Approximate values from a learned model for materials that may not exist (not simulated directly).

According to ML-r2SCAN+rVV10, monoclinic K₃Tl₃SnCl₈ (Cc, #9) has an atomisation energy per atom of 3.24 eV per atom.
At the ML-r²SCAN level, ZnRhAs (P21/m) shows an atomisation energy per atom of 3.61 eV per atom.
According to ML-r2SCAN+rVV10, hexagonal Bi₅Pb₃Cl₁₂ (P6̄2m, #189) has an atomisation energy per atom of 2.97 eV per atom.
According to ML-r²SCAN, monoclinic K₂TaH₇ (C2/c, #15) has an atomisation energy per atom of 2.89 eV per atom.
At the ML-r²SCAN level, orthorhombic La₆Mg₅Sc₇Ag₂ (P2₁2₁2, #18) shows an atomisation energy per atom of 3.40 eV per atom.
At the ML-r²SCAN level, orthorhombic CaNiAu (Fddd, #70) shows an atomisation energy per atom of 3.82 eV per atom.
At the ML-r²SCAN level, orthorhombic FePdSb₂ (Pmma, #51) shows an atomisation energy per atom of 3.62 eV per atom.
According to ML-r²SCAN, orthorhombic Ta₄Si (Cmmm, #65) has an atomisation energy per atom of 7.56 eV per atom.
According to ML-r²SCAN, cubic Ag₂LiY₂B₃N₆ (Pn3̄m, #224) has an atomisation energy per atom of 5.47 eV per atom.
According to ML-r²SCAN, cubic ScNi₄Zn (F4̄3m, #216) has an atomisation energy per atom of 4.39 eV per atom.
According to ML-r2SCAN+rVV10, monoclinic Ag₂TcCl₆ (P2₁, #4) has an atomisation energy per atom of 3.19 eV per atom.
At the ML-r²SCAN level, tetragonal SmZrGa (P4/nmm, #129) shows an atomisation energy per atom of 4.68 eV per atom.
At the ML-r²SCAN level, monoclinic Cu₂Mg₇S₈ (P2₁, #4) shows an atomisation energy per atom of 3.89 eV per atom.
At the ML-r²SCAN level, Ca2Mg2Pd (P4/mbm) shows an atomisation energy per atom of 2.67 eV per atom.
According to ML-r²SCAN, tetragonal Sc₃Zn₆CrGa₂O₁₅ (I4̄2d, #122) has an atomisation energy per atom of 5.08 eV per atom.
At the ML-r²SCAN level, monoclinic Ta₄Ti₁₀VMo₄W (C2, #5) shows an atomisation energy per atom of 5.78 eV per atom.
According to ML-r²SCAN, orthorhombic Ru₂In (Cmcm, #63) has an atomisation energy per atom of 4.94 eV per atom.
According to ML-r²SCAN, Sn3GeBi4Te12As16 (P-3) has an atomisation energy per atom of 2.74 eV per atom.
At the ML-r²SCAN level, monoclinic MgPt₃Si₂ (C2/m, #12) shows an atomisation energy per atom of 5.41 eV per atom.
At the ML-r2SCAN+rVV10 level, SbTe3Pt3S8 (Fm-3m) shows an atomisation energy per atom of 3.83 eV per atom.
At the ML-r²SCAN level, monoclinic LaZr₄N₄ (C2/m, #12) shows an atomisation energy per atom of 6.77 eV per atom.
According to ML-r²SCAN, orthorhombic ScRuB₂ (Pnma, #62) has an atomisation energy per atom of 6.42 eV per atom.
According to ML-r2SCAN+rVV10, C11H10Hf2Br2P2S (P-1) has an atomisation energy per atom of 5.08 eV per atom.
According to ML-r2SCAN+rVV10, cubic HgCeAsP (F4̄3m, #216) has an atomisation energy per atom of 3.71 eV per atom.